Machine-learned estimates follow: all values approximate what the named method would give, and none is a calculation or measurement. Some random noise has been added.

Method: ML-estimated HSE06; property: neutral-state binding energy; structure: the Au-on-Ge substitution as a nearest neighbour of the Au-on-Ge substitution in Ge; value: 0.41 eV.
For Si (Fd-3m) containing an interstitial Ti atom attached to the vacancy-centred GaV cluster, ML-estimated HSE06 gives the neutral-interstitial binding energy as 2.9 eV.
The ML-estimated HSE06 data give the neutral-pair binding energy for the nearest-neighbour configuration of Ru on a host lattice site and the H_i defect in germanium as about 1.8 eV.
The ML-estimated HSE06 data give the defect-defect binding energy for the first-neighbour pair formed by As at a site normally held by Ge and a single Cl interstitial in germanium (remark: all defects neutral) as 1.00 eV.
System: a single Fe atom replacing Ge adjacent to the Nb_i defect in SiGe; functional: ML-estimated HSE06; neutral complex binding energy: 2.51 eV.
For a dopant-vacancy complex of composition S2B2V in Ge, the total binding energy (fully separated minus clustered, neutral charge states throughout) expected from ML-estimated HSE06 is 4.9 eV.
The ML-estimated HSE06 functional places the stepwise interstitial binding energy for interstitial W added to a vacant site bordered by two P in substitutional positions in silicon (remark: all defects neutral) at 2.81 eV.
The ML-estimated HSE06 pairwise binding energy for the nearest-neighbour pair of an extra F atom between lattice sites and interstitial Cl in Ge (remark: all defects neutral) is 0.6 eV.
For reference, the ML-estimated HSE06 trap binding energy (last interstitial only, all species neutral, positive if trapped) for the BeV cluster in Ge with the Ru_i defect attached is 3.90 eV.
For the defect binding energy (pair and separate parts all uncharged, positive means bound) of a pair of adjacent defects in germanium comprising the Hf_i defect and F at an interstitial site, ML-estimated HSE06 yields 1.8 eV.
Our ML-estimated HSE06 estimate of the interstitial trapping energy for one Ni atom in an interstitial position bound to a single GaV defect in germanium (remark: all defects neutral) is 3.3 eV.
The overall binding energy that ML-estimated HSE06 assigns to a vacancy decorated with one Te and two Sb on adjacent substitutional sites in silicon (remark: all defects neutral) is 5.56 eV.
Turning to a pair of adjacent defects in silicon comprising the N interstitial and C substituting for Si (remark: all defects neutral), the ML-estimated HSE06 pair binding energy amounts to 0.72 eV.
For an interstitial Li atom directly beside the N_i defect in silicon, the neutral complex binding energy expected from ML-estimated HSE06 is 1.6 eV.
ML-estimated HSE06 interstitial trapping energy for a monovacancy with two Ge substituted in its first shell in Si (Fd-3m) after capturing the Al interstitial (remark: all defects neutral): 6.0 eV.
